Task: estimate the ML-r2SCAN result for Nb4Y4Ca7CsO24 (P-43m).
Answer: predicted band gap Eg 0.00 eV

Task: estimate the ML-r2SCAN result for Al9Pt2 (P2_1/c).
Answer: predicted band gap Eg 0.00 eV